Estimated by a model fitted to DFT

At the estimated HSE06 level, the Te-on-O substitution and the Ba_Hf substitutional defect side by side in monoclinic HfO2 (remark: shallow levels aren't counted) shows a E(+4/+2) − E_VBM of 1.47 eV.
At the ML-estimated HSE06 level, the La_Hf-Sc_Hf pair in HfZrO4 (Pc) (an ordered alloy) shows an energy gain upon La_Hf(+1) + Sc_Hf(0) → La_Hf–Sc_Hf(+1) of 1.07 eV.
According to ML-predicted HSE06, a nearest-neighbor pair of a Cu_i interstitial and gallium substituting for lanthanum in hexagonal La2O3 (P-3m1) (remark: shallow levels aren't counted) has a ε(+2/+1) referenced to the valence band edge of 2.08 eV.
At the ML-HSE06 level, one O atom in an interstitial position directly beside Zn on the Zr sublattice in baddeleyite (ZrO2) shows a complex binding energy with E_F at mid-gap of 0.22 eV.
According to estimated HSE06, interstitial Cr next to interstitial Na in diamond cubic Si (Fd-3m) (remark: shallow levels aren't counted) has a (+2/+1) level measured from the valence band maximum of 0.66 eV.
At the surrogate r2SCAN level, mobile interstitial Cr carrying total charge +3 in WSe2 (P63/mmc) (bulk 2H) shows a migration barrier of 1.36 eV.
At the surrogate HSE06 level, one O atom in an interstitial position and Ge on the Al sublattice side by side in wurtzite AlN shows an association energy for Ge_Al(-1) + O_i(-2) → Ge_Al–O_i(-3) of -0.11 eV.
At the ML-predicted r2SCAN level, the Ge_Rh–V_Rh complex in fcc Rh shows a migration energy of 1.54 eV.